Approximate values: calculated results with some random noise added.

The E_bind (Sc_{Hf}′ + H_{i}′ -> (Sc_{Hf}-H_{i})′′, positive if bound) for a nearest-neighbor H_{i}–Sc_{Hf} pair in ferroelectric orthorhombic hafnium(IV) oxide, according to approximate HSE06 hybrid DFT, is 0.18 eV.
For the GaAs/Ge(110) heterojunction with Pb replacing an interfacial Ge atom (1.46×10¹⁴ per cm²), the segregation energy from bulk Ge at the approximate HSE06 hybrid DFT level of theory is about -0.06 eV.
For the E_F − E_v at the interface of NbGa3 on ZnO(000-1) (remark: this method failed its lab check), approximate r²SCAN with HSE06 band edges yields about 2.89 eV.
The approximate HSE06 hybrid DFT number for the transition level (4-/6-) above E_v of a nearest-neighbor V_{Hf}–Sn_{Hf} pair in monoclinic hafnium(IV) oxide (remark: Sn_Hf–v_Hf(-4) may not be converged; some electrons of Sn_Hf–v_Hf(-6) may be the host's own; Sn_Hf–v_Hf(-6) may not be converged; Sn_Hf–v_Hf can rearrange into a lower defect; the host may rearrange around Sn_Hf–v_Hf(-6)) is 5.5 eV.
